These calculated values have been blurred a little, so none is exact.

Approximate r²SCAN predicts the relative energy of the most stable configuration found at 4.8 Å separation (q = -1, closest pair set to zero) for substitutional magnesium on the hafnium site paired with substitutional fluorine on the oxygen site in HfO2 (Pca2_1) to be about 0.25 eV.
The approximate r²SCAN value of the relative energy of the most stable configuration found at 4.34 Å separation (q = +2, closest pair set to zero) for substitutional hafnium on the aluminum site paired with substitutional fluorine on the oxygen site in rhombohedral LaAlO3 (R-3c) is -0.46 eV.
In approximate r²SCAN, the relative energy of the most stable configuration found at 4.52 Å separation (q = +2, closest pair set to zero) associated with sulfur on a lattice site paired with germanium on a lattice site in diamond cubic Si (Fd-3m) is about 0.05 eV.
If approximate r²SCAN is used for sulfur on a lattice site paired with aluminum on a lattice site in cubic diamond (C), the resulting relative energy of the most stable configuration found at 3.56 Å separation (q = +1, closest pair set to zero) is about 1.1 eV.
Within the approximate r²SCAN approximation, the relative energy of the most stable configuration found at 4.56 Å separation (q = +2, closest pair set to zero) for substitutional indium on the zinc site paired with substitutional indium on the zinc site in wurtzite ZnO takes the value about -0.28 eV.
As for substitutional nitrogen on the oxygen site paired with substitutional magnesium on the aluminum site in rhombohedral perovskite LaAlO3, the relative energy of the most stable configuration found at 4.14 Å separation (q = -2, closest pair set to zero) with approximate r²SCAN comes out at -0.4 eV.
Checked the approximate r²SCAN relative energy of the most stable configuration found at 4.61 Å separation (q = +2, closest pair set to zero) for antisite gallium on the zinc sublattice paired with substitutional aluminum on the zinc site in InGaZnO4 (P2/m, ordered alloy structure) and got -0.4 eV.
Going by approximate r²SCAN, the relative energy of the most stable configuration found at 4.36 Å separation (q = +2, closest pair set to zero) for N on C's site next to P on C's site in 4H-SiC (P63mc) should be -0.1 eV.
If you need the relative energy of the most stable configuration found at 5.91 Å separation (q = -2, closest pair set to zero) for Sn on In's site next to a vacancy of In in zinc-blende InP (F-43m) (remark: Sn_In–v_In can rearrange into a lower defect), approximate r²SCAN gives 0.38 eV.
The approximate r²SCAN value of the relative energy of the most stable configuration found at 4.51 Å separation (q = -1, closest pair set to zero) for a vacancy of O next to a vacancy of Y in cubic Y2O3 (Ia-3) is about 2.0 eV.
Estimated relative energy of the most stable configuration found at 3.16 Å separation (q = 0, closest pair set to zero) for substitutional lithium on the beryllium site paired with substitutional fluorine on the oxygen site in wurtzite BeO (approximate r²SCAN): about 0.46 eV.
The relative energy of the most stable configuration found at 3.92 Å separation (q = +2, closest pair set to zero) that approximate r²SCAN assigns to substitutional niobium on the hafnium site paired with substitutional fluorine on the oxygen site in baddeleyite-type HfO2 is about 0.0 eV.
For Al on Zn's site next to F on O's site in wurtzite ZnO (P63mc), the relative energy of the most stable configuration found at 4.57 Å separation (q = +2, closest pair set to zero) expected from approximate r²SCAN is about -0.33 eV.
Approximate r²SCAN | Mg on Si's site next to Ti on Si's site in beta-Si3N4 (P63/m) | relative energy of the most stable configuration found at 3.89 Å separation (q = -2, closest pair set to zero) | about -0.07 eV
The approximate r²SCAN result for the relative energy of the most stable configuration found at 3.23 Å separation (q = -1, closest pair set to zero) of a gallium-site vacancy paired with substitutional fluorine on the nitrogen site in hexagonal GaN is 1.7 eV.
This section concerns Ga on Zn's site next to N on O's site in wurtzite ZnO (P63mc), whose relative energy of the most stable configuration found at 3.23 Å separation (q = 0, closest pair set to zero) in approximate r²SCAN is 0.49 eV.
Note that the approximate r²SCAN relative energy of the most stable configuration found at 3.92 Å separation (q = 0, closest pair set to zero) for substitutional sulfur on the oxygen site paired with substitutional sulfur on the oxygen site in monoclinic Ga2O3 is about -0.02 eV.
